Learned estimates of DFT results for possibly hypothetical materials (not simulated directly)

With ML-r²SCAN+rVV10, we obtain for GaNpLi2K2Se6 (P-1) a hole mass of 5.5 m_e.
Calculations on Eu_{i} diffusion in Eu4OI6 (P6_3mc) (ion charge: 2, path: the easiest) with ML-HSE06 on a learned potential's paths yield a migration barrier of 1.90 eV.
Calculations on a Zn0.6875Mg0.3125S0.625Te0.375/ZnxCd1−xSe (x = 0.75) heterostructure, pseudomorphic on Zn0.6875Cd0.3125Se(001) with ML-HSE06 + spin-orbit coupling (remark: this method failed a lab check) yield a hole barrier from the first layer into the second of 0.26 eV.
Calculations on 2L-Sc2CCl2 with ML-r²SCAN+rVV10 (remark: this method failed a lab check) yield a work of separation of 0.219 J/m².
Calculations on a Br-for-O substitution (Br_{O}) in ZnSrO2 (Pnma) with ML-r²SCAN with HSE06 band edges (remark: further charges may be stable) yield a transition level above valence band (+1/0) of 3.81 eV.
With an ML model of the study of a defect (r²SCAN, against HSE06's band edges), we obtain for a Mg-for-Al substitution (Mg_{Al}) in Al2GaP3 (Cc) (remark: further charges may be stable) a defect's formation energy in mid-gap, under the growth that favours it of 0.68 eV.
Calculations on Al2Pa7La7Ba14O45 (R3) with ML-r²SCAN yield a hole mass of 5.0 m_e.
Calculations on a-Al0.45Zr0.32Si0.23O1.775 with ML-r²SCAN+rVV10 (remark: a learned potential made the glass) yield a density of 3.76 g/cm³.
With ML-HSE, we obtain for NbZnNaO4(110) surface (P4_322) (from the bulk band edges) an ionization energy of 7.02 eV.
With ML-r²SCAN, we obtain for Co2FeIn2Zn3Zr8 (Pm) a mean linear thermal expansion at 300 K of 9.6 ppm/K.
With ML-HSE, we obtain for the (102) surface of NaPrTiO4 (P4/nmm) (from the bulk band edges) (remark: 4f levels left out) an ionization energy of 6.37 eV.
Calculations on In6Zr5Hf (Immm) with ML-r²SCAN yield a bulk modulus of 102 GPa.
Calculations on Sr3AsN (P2/c) with ML-r²SCAN yield an electronic permittivity of 7.26.
With ML-r²SCAN, we obtain for the Be2Fe/AlGaN2(000-1) contact an interface energy of 0.80 J/m².
With ML-HSE06 + spin-orbit coupling, we obtain for an AlxGa1−xAs (x = 0.125)/InAs heterostructure, pseudomorphic on GaAs(001) (remark: this method failed a lab check) a hole barrier from the first layer into the second of -0.42 eV.
With an ML model of a learned potential, we obtain for a-Si0.83Al0.09Ti0.08O1.955 a density of 2.23 g/cm³.
With ML-r²SCAN+rVV10 with HSE06 band edges, we obtain for a F-for-S substitution (F_{S}) in Ga2TeS4 (I4/m) (remark: further charges may be stable) a transition level above valence band (+1/0) of 1.28 eV.
Calculations on As2Hf98 amorphous alloy (density 2.168 g/cm³) with ML-r²SCAN+rVV10 (remark: a learned potential made the glass) yield a Young's modulus of 85 GPa.
Calculations on In0.1875Ga0.8125As/Hg0.25Cd0.75S on GaP(110) with ML-HSE06 + spin-orbit coupling (remark: this method failed a lab check) yield an electron barrier from the first layer into the second of -0.65 eV.
Calculations on ZrBi on β-Ga2O3(100) with ML-r²SCAN with HSE06 band edges (remark: this method failed a lab check) yield an electron barrier of 0.03 eV.
With ML-r²SCAN, we obtain for Ir16Sn4ZrHf (Immm) an energy of formation of -0.32 eV/atom.
Calculations on TaAg2CsTe4 (Ama2) with ML-r²SCAN+rVV10 yield a hole mass of 0.79 m_e.
With ML-r²SCAN, we obtain for the (111) surface of W2AlIn (P4/mmm) a surface energy of 1.35 J/m2.
Calculations on Pm-3m YZn(100) on Pmmn Cu3Al(100) with ML-r²SCAN+rVV10 (remark: this method failed a lab check) yield a work of separation of 2.89 J/m².
Calculations on an Al-on-K antisite (Al_{K}) in SnAl3KP4 (P6_3mc) (in the growth that favours it most) with ML-r²SCAN+rVV10 with HSE06 band edges (remark: further charges may be stable) yield a formation energy with Fermi level in mid gap of 2.46 eV.
With ML-r²SCAN, we obtain for Sc5SiS5 (I-4) a phonon-limited resistivity at 300 K of 29.8 μΩ cm.
With ML-r²SCAN with HSE06 band edges, we obtain for a Sb-for-Ge substitution (Sb_{Ge}) in ZnGeO3 (R3c) (remark: further charges may be stable) a transition level above valence band (+1/0) of 3.68 eV.
Calculations on HoRbO2(10-14) surface (R-3m) (from the bulk band edges) with ML-HSE (remark: 4f levels left out) yield an ionization energy of 4.60 eV.
Calculations on CoRh2Ga3 (P4/mmm) with ML-r²SCAN yield a bulk modulus of 200 GPa.
With ML-r²SCAN+rVV10, we obtain for Ag(001) on Al-ended LiAlO2(101) (γ-LiAlO2 structure) (remark: this method failed a lab check) a work of separation of 0.97 J/m².
Calculations on a-Zn0.73W0.15Si0.12O1.42 with ML-r²SCAN with HSE06's shift (remark: a learned potential made the glass; this method failed a lab check) yield an estimated Tauc gap of 3.69 eV.
With ML-r²SCAN with HSE06's shift, we obtain for a-Nb0.54Zr0.17Ti0.16Si0.13O2.27 (remark: a learned potential made the glass; this method failed a lab check) an estimated Tauc gap of 4.24 eV.